## TiNi2Pu8 [C2/m, No. 12]
ML-r²SCAN results
ωp,min: 1.09 eV

## La2RhFe [R3m, No. 160]
ML-r2SCAN+rVV10 results
ωp,min: 1.90 eV

## Ti7BRh2C6 [R3m, No. 160]
ML-r²SCAN results
ωp,min: 1.71 eV

## MgPt3Ga [C2/c, No. 15]
ML-r²SCAN results
ωp,min: 4.03 eV

## Hf3Mn2Pd [P4/mmm, No. 123]
ML-r²SCAN results
ωp,min: 2.63 eV

## Ga9SiIr2PdRh4 [P-6m2, No. 187]
ML-r²SCAN results
ωp,min: 3.32 eV

## Hf2V4Zn11In2Ir [Pmm2, No. 25]
ML-r²SCAN results
ωp,min: 1.33 eV

## Tm2InP2 [P4/mbm]
ML-r²SCAN results
ωp,min: 3.04 eV

## SrIrO3 [I4/mcm, No. 140]
ML-r²SCAN results
ωp,min: 2.13 eV

## CaPt12Sn3 [P4/mmm, No. 123]
ML-r²SCAN results
ωp,min: 1.98 eV

## Ca3Pd3Fe [Cmcm]
ML-r²SCAN results
ωp,min: 2.21 eV

## Ba9Th6U3Cr4N19 [Cmc2_1, No. 36]
ML-r²SCAN results
ωp,min: 0.26 eV

## MnCoGd5 [P4/mmm, No. 123]
ML-r²SCAN results
ωp,min: 1.87 eV

## Sc4RhAg3 [P4/mmm, No. 123]
ML-r²SCAN results
ωp,min: 4.86 eV

## Fe5GeZn6 [Cmmm]
ML-r²SCAN results
ωp,min: 3.64 eV

## Na12MgIn2GaSn2 [Cmmm, No. 65]
ML-r²SCAN results
ωp,min: 1.67 eV

## La3ScAl8 [R3m, No. 160]
ML-r²SCAN results
ωp,min: 2.81 eV

## Pt2Ru3Ba5 [P-1, No. 2]
ML-r²SCAN results
ωp,min: 1.12 eV

## Y2ScRh6 [C2/m, No. 12]
ML-r²SCAN results
ωp,min: 2.66 eV

## Ca5Pd2 [C2/c, No. 15]
ML-r²SCAN results
ωp,min: 2.50 eV

## Y5Sc4Hf [P4/mmm, No. 123]
ML-r²SCAN results
ωp,min: 1.09 eV

## TiMn6V3Ga2Ir2 [Pmmm, No. 47]
ML-r²SCAN results
ωp,min: 2.33 eV

## Pd5Se [Cmmm, No. 65]
ML-r²SCAN results
ωp,min: 3.60 eV

## Ca5RhAu4 [P-3m1, No. 164]
ML-r²SCAN results
ωp,min: 4.89 eV